Estimates for ideal, clean interfaces

| formula | functional | remark | work of separation [J/m²] |
|---|---|---|---|
| Pm-3n Nb3Ge(111) on Pm-3m TmTl(100) | ML-estimated r2SCAN+rVV10 | - | 3.07 |
| cubic BaS(100) on a cubic Ag2O(110) substrate | ML-estimated r2SCAN+rVV10 | - | 1.22 |
| Fm-3m PbSe(100) on Pnma LaAsTe(101) | ML-estimated r2SCAN+rVV10 | - | 0.66 |
| Na2O(111) (antifluorite structure) covered by TiN(001) | ML-estimated r2SCAN+rVV10 | this method failed a lab check: a work of adhesion's change between two substrates | 0.42 |
| cubic LaPb3(110) on a hexagonal TaB2(0001) substrate | ML-estimated r2SCAN+rVV10 | - | 2.47 |
| rhombohedral Pt2Te3(0001) on a TiSi2(001) (Cmcm) substrate | ML-estimated r2SCAN+rVV10 | - | 0.85 |
| orthorhombic Pd2B(110) on a monoclinic MgV2O6(10-1) substrate | ML-estimated r2SCAN+rVV10 | this method failed a lab check: work of separation | 0.86 |
| Fm-3m Co2MnGe(100) on P-421m BaS3(100) | ML-estimated r2SCAN+rVV10 | this method failed a lab check: work of separation | 2.51 |